Estimates, from a fitted model

Each compound, then its ML-estimated highest optical mode frequency [THz]
AgSe, 6.01
AsS3Zn, 12.6
Na2HgSnSe4, 7.50
RbAgC2N2, 66.2
Rb2PF5, 22.2
ZrSnS, 8.85
Al2F18GdK2Rb7, 16.7
LiRb2As, 13.3
La6Al23C, 13.2
AlNiS2, 13.6
Li8N2Te0.2O0.8, 21.5
BaNiO4, 23.7
Ca6Pt0.92Rh0.08S8, 10.1
MnBi2O4, 18.1
Rb4S4Si, 17.1
RbTl0.9Cl2.85F0.15, 9.49
P3m1 SrAlSiF, 13.3
RbLuBr4, 5.85
As2Co3O8, 27.1
K2CuW2O8, 29.4
AgFeAs, 7.41
CdH6Nd4O12Sn, 60.4
ErAg3Cl6, 8.12
CdAg2Ge3Pd2S10, 13.3
ScAgAs6O17, 30.0
Ti(WO4)2, 31.2
Ni0.5Co0.5As2, 9.46
TaCo3O4, 20.0
NaCaC2, 47.0
Li2Cu3AuO8, 20.7
ZnRh5S8, 12.3
HSeSN, 71.0